monoclinic MgSi₂O₂(PO₄)₂ (space group P2₁/c), 300 K / ML-DFT (r2SCAN) / phonon thermal conductivity 6 W m-1 K-1